Estimated by a model fitted to DFT

With ML-estimated HSE06, we obtain for one Te atom in place of a host Si atom and an interstitial Li atom side by side in silicon a pair binding energy at total charge +2 of -0.24 eV.
Calculations on the nearest-neighbour pair of a single Cl interstitial and an extra Na atom between lattice sites in antiferrodistortive SrTiO3 with ML-predicted HSE06 yield a neutral binding energy of 0.95 eV.
Calculations on a silicon atom occupying a zirconium site beside a copper atom occupying a zirconium site in monoclinic ZrO2 with ML-HSE06 (remark: shallow levels aren't counted) yield an energy of the -1/-2 transition below the conduction band bottom of 3.17 eV.
Calculations on F on O's site next to interstitial Li in α-Al2O3 with ML-estimated HSE06 yield a binding energy (positive if they attract) (between neutral defects) of 2.5 eV.
With estimated HSE06, we obtain for the As_Ga-Re_Ga pair in zinc-blende GaAs (remark: shallow levels aren't counted) a ε(0/-1) above the valence band maximum of 1.28 eV.
Calculations on Cl substituting for N immediately neighbouring Mn at a site normally held by Si in orthorhombic Si2N2O with surrogate HSE06 (remark: shallow levels aren't counted) yield a transition level above valence band (+1/0) of 3.3 eV.
Calculations on the Fe interstitial in the +2 charge state in Si3N4 (P63/m) (β-phase) with ML-predicted HSE06 yield a migration barrier of 0.38 eV.
With ML-estimated r2SCAN, we obtain for I_i [-1] in GeO2 (P42/mnm) (rutile) a migration barrier of 0.79 eV.
With estimated HSE06, we obtain for a complex of N at a C site and interstitial O in 3C-SiC a complex binding energy with E_F at mid-gap of 0.3 eV.
Calculations on a complex of Ba substituting for In and Ti replacing an In atom in bixbyite In2O3 with estimated HSE06 yield a fixed-charge binding energy (q = 0) of 0.68 eV.
With ML-HSE06, we obtain for the P_Hf-Zn_Si pair in HfSiO4 (I41/amd) a charge-neutral pair binding energy of 4.92 eV.
With ML-HSE06, we obtain for a Te_O substitution beside Se substituting for O in polar orthorhombic HfO2 (remark: shallow levels aren't counted) a CBM-referenced depth of ε(+4/+2) of 4.49 eV.